Surrogate-model predictions

With ML-estimated HSE06, we obtain for the Al_Ti-Te_O pair in rutile TiO2 (remark: shallow levels aren't counted) a +3/+1 ionization level above the VBM of 1.17 eV.